Q: What does ML-r2SCAN give for ScCa2AgPt [P4/mmm]?
A: The rms electron group velocity at EF is 4.15 ×10⁵ m/s.

Q: What does ML-r2SCAN give for Ca2B3In6 [#189]?
A: The rms electron group velocity at EF is 5.73 ×10⁵ m/s.

Task: estimate the ML-r2SCAN result for Ga15Ag19Sb2Pd12 [#123].
Answer: rms electron group velocity at EF 8.2 ×10⁵ m/s

Q: What does ML-r2SCAN give for RhNi4Pt7 [#12]?
A: The rms electron group velocity at EF is 3.65 ×10⁵ m/s.